Predictions of a model fitted to DFT for real and hypothetical materials (not calculations):

formula	symmetry	theory	hole effective mass m_h* [m₀]
K3I2Br	P-3m1	ML-r2SCAN+rVV10	2.48
K2TlAgSe2	Ibam	ML-r2SCAN+rVV10	0.88
MgIn2NpBr8	P2/m	ML-r2SCAN+rVV10	1.12
K2NaRhBr6	P-3m1	ML-r2SCAN+rVV10	3.6